Surrogate-model predictions

α-Al2O3, P on the O sublattice and the Ti-on-Al substitution side by side; estimated HSE06 (remark: shallow levels aren't counted); energy of the +1/0 transition above the valence band top: 2.72 eV
diamond cubic Si in Fd-3m, Bi_Si-Cr_i complex; ML-estimated HSE06 (remark: shallow levels aren't counted); transition level above valence band (+2/+1): 0.53 eV